# Approximate values from a learned model for real and hypothetical materials

compound  space group  theory  result
hexagonal FeMoGaC  No. 186  ML-DFT (r2SCAN)  imaginary dielectric function ε_2(633 nm) 21
cubic AcC  No. 225  ML-DFT (r2SCAN)  Debye-averaged speed of sound 2.1 km/s
tetragonal IrPd4Pt4  No. 139  ML-DFT (r2SCAN)  ρλ figure of merit along the worst transport axis 7 ×10⁻¹⁶ Ω m²
Hg3PbBr8  R-3m  ML-r2SCAN shifted to the HSE06 gap with spin–orbit coupling  Abbe coefficient 11